Approximate values: calculated results with some random noise added.

As for interstitial F at the Ge/Si(111) interface (1.95×10¹⁴ atoms/cm²) (remark: another sort of site lies lower), the segregation energy (from the interior of Ge) with approximate r2SCAN comes out at about -0.02 eV.
Note that the approximate r2SCAN segregation energy (from the interior of Ge) for Bi substituting for Ge or Si at the interface between Si0.5Ge0.5 and the Ge(001) substrate (0.78×10¹⁴ atoms/cm²) (remark: the alloy is an ordered stand-in) is -0.02 eV.
In the approximate r2SCAN description of substitutional Mg on Ge or Si sites at the Si0.5Ge0.5/Si(111) interface (0.65×10¹⁴ atoms/cm²) (remark: the alloy is an ordered stand-in), the segregation energy (from the interior of Si0.5Ge0.5) is about 0.08 eV.
Note on Ge in place of Al, Ga or In at the interface of In0.5Al0.5P on In0.5Ga0.5P(001) (1.55×10¹⁴ per cm²): segregation energy (from the interior of In0.5Ga0.5P) with approximate r2SCAN is about -0.01 eV.
Modelling Mg in place of Ge or Si at the interface of Ge on Si0.25Ge0.75(001) (1.59×10¹⁴ per cm²) (remark: the alloy is an ordered stand-in) with approximate HSE06, one finds that the segregation energy (from the interior of Ge) is about 0.10 eV.
The approximate r2SCAN result for the segregation energy (from the interior of GaN) of a substitutional Be impurity (Ga or In site) at the In0.25Ga0.75N/GaN(0001) interface (0.95×10¹⁴ atoms/cm²) is -0.2 eV.
The approximate r2SCAN value of the segregation energy (from the interior of GaN) for C incorporated on the N sublattice at the AlN-on-GaN(0001) interface (2.85×10¹⁴ atoms/cm²) is about 0.0 eV.
Note on Sc in place of Al or In at the interface of In0.5Al0.5As on InP(001) (0.72×10¹⁴ per cm²): segregation energy (from the interior of InP) with approximate r2SCAN is about -0.03 eV.
With exchange and correlation described by approximate r2SCAN, the segregation energy (from the interior of In0.5Ga0.5P) for substitutional B on the Al, Ga or In site at the In0.5Al0.5P/In0.5Ga0.5P(001) heterointerface (0.78×10¹⁴ atoms/cm²) is about 0.0 eV.
Using approximate r2SCAN, we find that the segregation energy (from the interior of Si0.5Ge0.5) for Sn substituting for Ge or Si at the interface between Si0.5Ge0.5 and the Ge(001) substrate (0.78×10¹⁴ atoms/cm²) (remark: the alloy is an ordered stand-in) is about 0.0 eV.
Modelling In in place of Ge or Si at the interface of Ge on Si(110) (0.8×10¹⁴ per cm²) with approximate r2SCAN, one finds that the segregation energy (from the interior of Ge) is 0.06 eV.
Density functional theory with approximate HSE06 puts the segregation energy (from the interior of Ge) for interstitial oxygen at the interface of Si0.5Ge0.5 grown on (001)-oriented germanium (1.55×10¹⁴ atoms/cm²) (remark: the alloy is an ordered stand-in) at -1.80 eV.
